Surrogate-model predictions

Formula; Method; Remark; Work of separation [J/m²]
PtTe2 (0001) [P-3m1] on YCuS2 (001) [Pnma]; surrogate r²SCAN+rVV10; this method failed a lab check: work of separation; 0.4
P63/mmc Hf(10-10) on P-31m SrSb2O6(10-11); surrogate r²SCAN+rVV10; this method failed a lab check: work of separation; 4.2
Pd7Se4 (010) [P21212] on Ti3AlC (110) [Pm-3m]; surrogate r²SCAN+rVV10; -; 4.9
P6/mmm ZrB2(0001) on Pnma CaTiO3(001); surrogate r²SCAN+rVV10; this method failed a lab check: work of separation; 2.7
TiSe2 (0001) [P-3m1] on NiSi (111) [Pnma]; surrogate r²SCAN+rVV10; -; 1.3
Pm-3m Ti3AlN(110) on R-3m B(11-20); surrogate r²SCAN+rVV10; this method failed a lab check: work of separation; 4.7
BeSiN2 (100) [Pna21] on ZrO2 (110) [P21/c]; surrogate r²SCAN+rVV10; -; 2.1
Y3Ge4 (001) [Cmcm] on ZrGeTe4 (010) [Cmc21]; surrogate r²SCAN+rVV10; this method failed a lab check: work of separation; 1.1
Co2Si (001) [Pnma] on TaP (103) [I41md]; surrogate r²SCAN+rVV10; -; 3.2
InGa3N4 (010) [Cm] [wurtzite (11-20)] on CaSnO3 (010) [Pnma]; surrogate r²SCAN+rVV10; -; 2.9
P4/mmm CuAu(001) on Cmc21 Rb2Se3(010); surrogate r²SCAN+rVV10; this method failed a lab check: work of separation; 1.3
R-3m Pt3Te4(0001) on P6/mmm YGa2(11-20); surrogate r²SCAN+rVV10; -; 1.3
CaMg2Bi2 (0001) [P-3m1] on Ge (110) [Fd-3m]; surrogate r²SCAN+rVV10; -; 1
Im-3m Li(100) on I41/a CaWO4(001); surrogate r²SCAN+rVV10; this method failed a lab check: work of separation; 0.9
SmRh (100) [Pm-3m] on AgYTe2 (001) [P-421m]; surrogate r²SCAN+rVV10; this method failed a lab check: work of separation; 1.9
NaInSe2 (01-12) [R-3m] on MgI2 (0001) [P-3m1]; surrogate r²SCAN+rVV10; -; 0.2
ZrNi3 (10-11) [P63/mmc] on VB (111) [Cmcm]; surrogate r²SCAN+rVV10; -; 4.6
Ho2O2Se (0001) [P-3m1] on Ag3PS4 (010) [Pmn21]; surrogate r²SCAN+rVV10; -; 0.6
Y3Ge5 (011) [Fdd2] on SrTiN2 (001) [P4/nmm]; surrogate r²SCAN+rVV10; this method failed a lab check: work of separation; 1.2
Pm-3m Pd3Sn(100) on Pm-3m TmAu(100); surrogate r²SCAN+rVV10; -; 4
NdZn (100) [Pm-3m] on LuS (100) [Fm-3m]; surrogate r²SCAN+rVV10; -; 2
MoB2 (10-14) [R-3m] on BaTe3 (101) [P-421m]; surrogate r²SCAN+rVV10; this method failed a lab check: work of separation; 1.5
SrNb4O6 (001) [P4/mmm] on PdS (001) [P42/m]; surrogate r²SCAN+rVV10; this method failed a lab check: work of separation; 1.8
Sc (0001) in contact with orthorhombic perovskite-type LaGaO3 (100); surrogate r²SCAN+rVV10; this method failed a lab check: a work of adhesion's change between two substrates; 3.6